Rb6Sn6Se10S5 [No. 15] was studied in ML-r2SCAN+rVV10, where its Poisson ratio (ν) equals 0.293.
Within ML-r2SCAN+rVV10, the magnesium nickel antimonide Mg3NiSb [No. 160] is found to have a Poisson ratio (ν) of 0.304.
the scandium cobalt boride ScCo3B2 [No. 191] was studied in ML-r2SCAN, where its Poisson ratio (ν) equals 0.234.
the Sr-Co-Cu-Os compound Sr2CoCu3Os4 [No. 97] was studied in ML-r2SCAN, where its Poisson ratio (ν) equals 0.332.
Within ML-r2SCAN, Hf2NiPdFe2V2 [No. 115] is found to have a Poisson ratio (ν) of 0.333.
Within ML-r2SCAN, Ni2RuHf3 [P4/mmm] is found to have a Poisson ratio (ν) of 0.334.
the Fe-Pt-Al compound FePt4Al3 [No. 166] was studied in ML-r2SCAN, where its Poisson ratio (ν) equals 0.392.
Within ML-r2SCAN, La2Au4ZnGe3 [P-4m2] is found to have a Poisson ratio (ν) of 0.339.